- Ag₂SiTeS₂ (#36), vacancy on the Si sublattice, growth conditions giving the lowest defect formation energy: ML-r²SCAN+rVV10 with HSE06 band edges (remark: further charges may be stable) formation energy ΔE_f with the Fermi level at the center of the bandgap 1.29 eV
- LiAg₄Cd₁₀Ga₅S₂₀ (#82), In replacing Cd: an ML model of the study of a defect (r²SCAN, against HSE06's band edges, with one trapped carrier's self-interaction removed) (remark: further charges may be stable) ΔE_f of the defect at midgap under optimal growth conditions for its formation -0.07 eV
- Sr₂AcTi₂F₁₅ (#63), Se replacing F, growth conditions giving the lowest defect formation energy: ML-r²SCAN with HSE06 band edges (remark: further charges may be stable) formation energy ΔE_f with the Fermi level at the center of the bandgap 1.58 eV
- NaGdGe₂₈Se₆S₂₄ (#2), vacancy on the S sublattice, growth conditions giving the lowest defect formation energy: ML-r²SCAN with HSE06 band edges (remark: further charges may be stable) formation energy ΔE_f with the Fermi level at the center of the bandgap 1.63 eV